Machine-learning estimates, not calculations

* film of Y(0001) on Ni<sub>2</sub>Si(101): surrogate r2SCAN+rVV10 (remark: this method has passed no lab check, and failed one on pairs that react) separation work 3.63 J/m^2
* P63mc KSnAs(10-10) on P4/nmm PbClF(001): surrogate r2SCAN+rVV10 ideal work of separation (W<sub>sep</sub>) 0.37 J/m^2
* hexagonal HfB<sub>2</sub>(10-11)/hexagonal Ti<sub>3</sub>Al(10-10): surrogate r2SCAN+rVV10 ideal work of separation (W<sub>sep</sub>) 4.18 J/m^2
* Pbam Y4C5(110) on R-3m RbDyO2(10-14): surrogate r2SCAN+rVV10 (remark: this method failed a lab check: work of separation) ideal work of separation (W<sub>sep</sub>) 1.16 J/m^2
* Fd-3m LiGa(110) on P42/mnm TiO2(110): surrogate r2SCAN+rVV10 (remark: this method failed a lab check: work of separation) ideal work of separation (W<sub>sep</sub>) 1.06 J/m^2
* tetragonal ZnP<sub>2</sub>(001)/orthorhombic Si<sub>2</sub>CN<sub>4</sub>(100): surrogate r2SCAN+rVV10 ideal work of separation (W<sub>sep</sub>) 0.91 J/m^2
* cubic CoGa(110)/hexagonal InGaO<sub>3</sub>(11-20): surrogate r2SCAN+rVV10 (remark: this method failed a lab check: work of separation) ideal work of separation (W<sub>sep</sub>) 1.57 J/m^2
* monoclinic ZrS<sub>3</sub>(001)/rhombohedral RbSmO<sub>2</sub>(10-14): surrogate r2SCAN+rVV10 ideal work of separation (W<sub>sep</sub>) 0.6 J/m^2
* film of Pt<sub>3</sub>Sn(111) on YPO<sub>4</sub>(100): surrogate r2SCAN+rVV10 (remark: this method failed a lab check: a work of adhesion's change between two substrates) separation work 0.73 J/m^2
* cubic TiRu(110)/tetragonal SrNb<sub>4</sub>O<sub>6</sub>(001): surrogate r2SCAN+rVV10 ideal work of separation (W<sub>sep</sub>) 2.21 J/m^2
* cubic Sc<sub>3</sub>InN(110)/tetragonal Ta<sub>5</sub>Si<sub>3</sub>(110): surrogate r2SCAN+rVV10 ideal work of separation (W<sub>sep</sub>) 2.57 J/m^2
* cubic YPt<sub>3</sub>(100)/cubic YSe(100): surrogate r2SCAN+rVV10 ideal work of separation (W<sub>sep</sub>) 3.35 J/m^2
* Pnnm CrB4(001) on Fm-3m ThP(100): surrogate r2SCAN+rVV10 ideal work of separation (W<sub>sep</sub>) 2.32 J/m^2
* C2/m TiO(20-1) on Pnnm CaCl2(100): surrogate r2SCAN+rVV10 (remark: this method failed a lab check: work of separation) ideal work of separation (W<sub>sep</sub>) 0.78 J/m^2
* trigonal TiSe<sub>2</sub>(0001)/tetragonal NbIr(101): surrogate r2SCAN+rVV10 ideal work of separation (W<sub>sep</sub>) 1.66 J/m^2
* cubic TiRu(100)/tetragonal MnIr(112): surrogate r2SCAN+rVV10 ideal work of separation (W<sub>sep</sub>) 4.77 J/m^2